A fitted model's guesses for possibly hypothetical materials (not first-principles results).

formula; functional; remark; ΔE_form [eV atom⁻¹]
a-Si0.56N0.44 (2.671 g/cc); ML-r2SCAN+rVV10; a learned potential made the glass; -0.71
Co4Fe89P7 amorphous alloy; ML-DFT (r2SCAN); a learned potential made the glass; 0.03
amorphous Co74B23Si3; ML-DFT (r2SCAN); a learned potential made the glass; 0.00
amorphous Lu38Sn35Si27 oxide; ML-r2SCAN+rVV10; a learned potential made the glass; -2.79
a-La0.74Sr0.26O1.37; ML-r2SCAN+rVV10; a learned potential made the glass; -3.47
Sr0.7B0.3 amorphous alloy (2.589 g/cc); ML-r2SCAN+rVV10; a learned potential made the glass; 0.05
a-Si0.6Ca0.3B0.1OxNy (N/(N+O) = 0.14); ML-r2SCAN+rVV10; a learned potential made the glass; -2.79
a-As64Ge14In5Te17; ML-r2SCAN+rVV10; a learned potential made the glass; 0.06
amorphous Al75Si25 oxynitride with 82% N; ML-r2SCAN+rVV10; a learned potential made the glass; -1.60
a-Zr0.43B0.29Ca0.28O1.575; ML-r2SCAN+rVV10; a learned potential made the glass; -3.31
B17Co70Hf13 amorphous alloy; ML-DFT (r2SCAN); a learned potential made the glass; -0.08
a-Hf0.76B0.17Sr0.07O1.845; ML-r2SCAN+rVV10; a learned potential made the glass; -3.55
a-Ba0.62W0.38O1.76; ML-r2SCAN+rVV10; a learned potential made the glass; -2.86
amorphous Lu81Al8B7La4 oxide; ML-r2SCAN+rVV10; a learned potential made the glass; -3.62
amorphous Si57Al20Ti18P5 oxide; ML-r2SCAN+rVV10; a learned potential made the glass; -3.01
Co61P21Y18 amorphous alloy; ML-DFT (r2SCAN); a learned potential made the glass; -0.39
a-Si0.65B0.35OxNy (N/(N+O) = 0.36); ML-r2SCAN+rVV10; a learned potential made the glass; -2.08
a-Si0.54B0.3Ba0.16OxNy (N/(N+O) = 0.55); ML-r2SCAN+rVV10; a learned potential made the glass; -1.87
a-Ti0.83Mg0.17OxNy (N/(N+O) = 0.25); ML-r2SCAN+rVV10; a learned potential made the glass; -2.79
a-As39Se18Te43; ML-r2SCAN+rVV10; a learned potential made the glass; 0.08
a-Ge0.7In0.3O1.85; ML-r2SCAN+rVV10; a learned potential made the glass; -1.73
a-As8Ge16Se45Te31; ML-r2SCAN+rVV10; a learned potential made the glass; -0.05
amorphous Ni36Au47B12P5; ML-DFT (r2SCAN); a learned potential made the glass; -0.03
a-Si0.69K0.19Na0.1Li0.02O1.535; ML-r2SCAN+rVV10; a learned potential made the glass; -2.84